Machine-learning estimates, not calculations

[ML-predicted r²SCAN+rVV10] ScGe(111) [Cmcm]/NdGaO₃(001) [Pnma] junction (remark: this method failed a lab check: work of separation): work of separation = 1.9 J/m^2
[ML-predicted r²SCAN+rVV10] Fd-3m LuIr2(100) on I41/a CaZnF4(001) (remark: this method failed a lab check: work of separation): work of separation = 1.58 J/m^2
[ML-predicted r²SCAN+rVV10] Co(111) [Fm3̄m]/Co₂Al₉(101) [P2₁/c] junction: work of separation = 3.77 J/m^2
[ML-predicted r²SCAN+rVV10] YGa₂(112̄0) [P6/mmm]/Pt₂Ge₃(100) [Pnma] junction: work of separation = 2.75 J/m^2
[ML-predicted r²SCAN+rVV10] P21/m Bi2In4S9(100) on Pnma Sb2Se3(101): work of separation = 0.28 J/m^2
[ML-predicted r²SCAN+rVV10] P6/mmm HfB2(10-11) on R-3m B(10-11) (remark: this method failed a lab check: work of separation): work of separation = 3.82 J/m^2
[ML-predicted r²SCAN+rVV10] PrPt₂(110) [Fd3̄m]/B₆As(101̄1) [R3̄m] junction (remark: this method failed a lab check: work of separation): work of separation = 3.34 J/m^2
[ML-predicted r²SCAN+rVV10] Sb₂TeSe₂(0001) [R3m]/RbHoSe₂(112̄0) [R3̄m] junction: work of separation = 0.3 J/m^2
[ML-predicted r²SCAN+rVV10] LaCuO₃(011̄2) [R3̄c]/TbTe(100) [Fm3̄m] junction: work of separation = 4.11 J/m^2
[ML-predicted r²SCAN+rVV10] NbAu₂(101̄1) [P6/mmm]/PdGa(110) [P2₁3] junction: work of separation = 2.9 J/m^2
[ML-predicted r²SCAN+rVV10] ZnS(110) [F4̄3m]/RuSi(110) [P2₁3] junction: work of separation = 1.16 J/m^2
[ML-predicted r²SCAN+rVV10] P6/mmm NbB2(0001) on Pbam Bi2Al4O9(100) (remark: this method failed a lab check: work of separation): work of separation = 0.63 J/m^2
[ML-predicted r²SCAN+rVV10] AgCl(100) [Fm3̄m]/Ba₃P₄(110) [Fdd2] junction: work of separation = 1.27 J/m^2
[ML-predicted r²SCAN+rVV10] Cu(110) [Fm3̄m]/Cu₂SnS₃(010) [Cc] junction (remark: this method failed a lab check: work of separation): work of separation = 1.88 J/m^2
[ML-predicted r²SCAN+rVV10] Sr₂Ta₂O₇(010) [Cmcm]/CeO₂(110) [Fm3̄m] junction: work of separation = 1.93 J/m^2
[ML-predicted r²SCAN+rVV10] ZrW₂(110) [Fd3̄m]/CuInS₂(110) [I4̄2d] junction (remark: this method failed a lab check: work of separation): work of separation = 3.28 J/m^2
[ML-predicted r²SCAN+rVV10] Pm-3m NbRh3(110) on P-3m1 Co2AlSi2(01-11): work of separation = 4.58 J/m^2
[ML-predicted r²SCAN+rVV10] WC(101̄0) [P6̄m2]/NaHoS₂(101̄4) [R3̄m] junction (remark: this method failed a lab check: work of separation): work of separation = 1.02 J/m^2
[ML-predicted r²SCAN+rVV10] Er(0001) [P6₃/mmc]/YbSi₂(112̄0) [P6/mmm] junction: work of separation = 2.54 J/m^2
[ML-predicted r²SCAN+rVV10] ZrRu(100) [Pm3̄m]/Zr₂InN(0001) [P6₃/mmc] junction: work of separation = 4.89 J/m^2
[ML-predicted r²SCAN+rVV10] Ru(101̄0) [P6₃/mmc]/WC(101̄1) [P6̄m2] junction: work of separation = 5.45 J/m^2
[ML-predicted r²SCAN+rVV10] HfIr₃(110) [Pm3̄m]/Ta₂C(0001) [P3̄m1] junction: work of separation = 6.7 J/m^2
[ML-predicted r²SCAN+rVV10] HfSi₂(010) [Cmcm]/NaCl(100) [Fm3̄m] junction (remark: this method failed a lab check: work of separation): work of separation = 0.2 J/m^2
[ML-predicted r²SCAN+rVV10] Ta₂Te₃(201̄) [C2/m]/TaO₂(110) [P4₂/mnm] junction: work of separation = 0.41 J/m^2
[ML-predicted r²SCAN+rVV10] CaAg(010) [Cmcm]/TbNiSb(110) [F4̄3m] junction (remark: this method failed a lab check: work of separation): work of separation = 1.55 J/m^2
[ML-predicted r²SCAN+rVV10] TeO₂(101)–Al(001) interface (remark: this method failed a lab check: a work of adhesion's change between two substrates): work of separation = 1.84 J/m^2
[ML-predicted r²SCAN+rVV10] Re(101̄0) [P6₃/mmc]/GaPO₄(101̄2) [P3₁21] junction (remark: this method failed a lab check: work of separation): work of separation = 1.91 J/m^2
[ML-predicted r²SCAN+rVV10] PdSi(101) [Pnma]/SmRh(100) [Pm3̄m] junction: work of separation = 3.59 J/m^2
[ML-predicted r²SCAN+rVV10] Pm-3m BaMoO3(110) on P6/mmm VB2(10-11): work of separation = 1.63 J/m^2
[ML-predicted r²SCAN+rVV10] Nb(110) [Im3̄m]/Mo₃Ga(111) [Pm3̄n] junction: work of separation = 4.59 J/m^2
[ML-predicted r²SCAN+rVV10] CoPt(101) [P4/mmm]/PtO₂(100) [Pnnm] junction (remark: this method failed a lab check: work of separation): work of separation = 3.04 J/m^2
[ML-predicted r²SCAN+rVV10] LaMg(110) [Pm3̄m]/SrTiO₃(110) [Pm3̄m] junction (remark: this method failed a lab check: work of separation): work of separation = 2.5 J/m^2